# Learned estimates of DFT results (not simulated directly)

[ML-r2SCAN] amorphous yttrium zirconium aluminum oxide (Zr/(Y+Zr+Al) = 0.25, Al/(Y+Zr+Al) = 0.23) (remark: a learned potential made the glass): static dielectric constant ε0 = 17.9
[ML-r2SCAN] amorphous SiLaBON (22.9 at.% Si, 13 at.% La, 3.6 at.% B, 39.9 at.% O and 20.6 at.% N) (remark: a learned potential made the glass): static dielectric constant ε0 = 12.8
[ML-r2SCAN] amorphous Al53Si33La14 oxynitride with 27% N (remark: a learned potential made the glass): static dielectric constant ε0 = 10.6
[ML-r2SCAN] amorphous hafnium scandium zirconium oxide (Sc/(Hf+Sc+Zr) = 0.25, Zr/(Hf+Sc+Zr) = 0.15) (remark: a learned potential made the glass): static dielectric constant ε0 = 20.4